Rough figures, taken from calculations and perturbed at random.

The E(−1/0) - E_VBM for Mg incorporated on the Ga sublattice in β-Ga₂O₃ (C2/m, #12), according to approximate r2SCAN meta-GGA, is about -0.15 eV.
What does approximate HSE06+SOC give for the valence band lineup (AlAs measured from AlAs₀.₂₅P₀.₇₅) of the AlAs/AlP₀.₇₅As₀.₂₅ interface grown on GaAs(001)? 0.32 eV.
We report the approximate HSE06 hybrid DFT E_b (Bi_{Si}[+1] + Pt_{Si}[−1] ⇌ (Bi_{Si}-Pt_{Si})[0], positive if bound) for Pt at a substitutional site paired with Bi at a substitutional site in Si-I as 0.49 eV.
Within the approximate HSE06 hybrid DFT approximation, the segregation energy E_seg from the In₀.₂₅Ga₀.₇₅As interior for Mg substituting for Ga or In at the In₀.₂₅Ga₀.₇₅As/GaAs(001) interface (areal density 1.56 × 10¹⁴ cm⁻²) takes the value about 0.1 eV.
For Pd interstitial migration in zincblende AlAs (charge state 0) (remark: The lowest form's or the saddle's largest moves, in the smaller cell and then in HSE06, add up to over 0.8 Å, so HSE06's value is less sure), the migration barrier for 3D percolation at the approximate HSE06 hybrid DFT level of theory is about 0.38 eV.
Approximate HSE06 hybrid DFT | Ca incorporated on the Ga sublattice paired with C incorporated on the N sublattice in wurtzite GaN (P6₃mc, #186) (remark: C_N–Ca_Ga(+4) may not be converged; the host may rearrange around C_N(+3)) | E_b (E_F at the VBM, positive if bound) | 3.38 eV
Approximate r2SCAN+rVV10 with HSE06 band edges puts the conduction band lineup (ZrNCl measured from HfSeS) for ZrNCl on HfSeS at 0.30 eV.
